Estimated by a model fitted to DFT

| Formula | Method | Remark | Work of separation [J/m²] |
|---|---|---|---|
| Fd-3m ZrW2(111) on P-3c1 Mg4Ta2O9(0001) | ML-predicted r²SCAN+rVV10 | this method failed a lab check: work of separation | 2.5 |
| R-3m PtCoO2(0001) on Pnma Ba3GeO(010) | ML-predicted r²SCAN+rVV10 | this method failed a lab check: work of separation | 2.4 |
| P4/nmm TaMoN(001) on P63/mmc Zr(10-10) | ML-predicted r²SCAN+rVV10 | - | 2.8 |
| film of GeSe (100) on Cu2HgSiTe4 (110) | ML-predicted r²SCAN+rVV10 | - | 0.4 |
| film of ZrW2 (111) on PmPo (100) | ML-predicted r²SCAN+rVV10 | - | 2.5 |
| Zr(0001) on PdCoO2(01−12) (delafossite structure) | ML-predicted r²SCAN+rVV10 | this method has passed no lab check, and failed one on pairs that react | 4.2 |
| film of AlTi4N3 (0001) on Ta2N (0001) | ML-predicted r²SCAN+rVV10 | - | 6.2 |
| film of Pt (110) on HoHg (100) | ML-predicted r²SCAN+rVV10 | - | 5.4 |